Machine-learning estimates, not calculations

surrogate HSE06 run on quartz (silicon dioxide) [P3₂21, No. 154], tellurium substituting for oxygen paired with an interstitial fluorine atom (Te_O–Fᵢ) finished: complex binding energy ((Te_O–Fᵢ)[-] from Te_O[0] + Fᵢ[-], positive = bound) = 0.92 eV
surrogate HSE06 run on ordered Hf₀.₅Zr₀.₅O₂ [Pc, No. 7], interstitial cobalt atom paired with an interstitial copper atom (Coᵢ–Cuᵢ), modeled as an ordered alloy finished: complex binding energy (E_F = E_v + E_g/2, positive = bound) = 0.19 eV
ML-HSE06 run on m-zirconium dioxide, fluorine substituting for oxygen paired with an interstitial nitrogen atom (F_O–Nᵢ) finished: complex binding energy ((F_O–Nᵢ)[-] from F_O[+] + Nᵢ[2-], positive = bound) = 0.85 eV
ML-HSE06 run on θ-aluminum oxide [C2/m, No. 12], hafnium substituting for aluminum paired with lanthanum substituting for aluminum (Hf_Al–La_Al) (remark: shallow levels aren't counted) finished: (0/-) CTL above the VBM = 5.6 eV
estimated HSE06 run on β-gallium(III) oxide, vanadium interstitial migration, charge state +2 finished: migration barrier = 0.95 eV
ML-predicted HSE06 run on monoclinic hafnia, calcium substituting for hafnium paired with phosphorus substituting for hafnium (Ca_Hf–P_Hf) (remark: shallow levels aren't counted) finished: (-/3-) CTL above the VBM = 4.51 eV
estimated r²SCAN run on 4H-silicon carbide, scandium interstitial migration, charge state +3 finished: migration barrier = 2.32 eV
estimated HSE06 run on zinc-blende SiGe [F-43m], Bi on Ge's site next to a vacancy of Si, an ordered alloy finished: complex binding energy ((Bi_Ge–v_Si)[0] from Bi_Ge[+] + v_Si[-], positive = bound) = 1.28 eV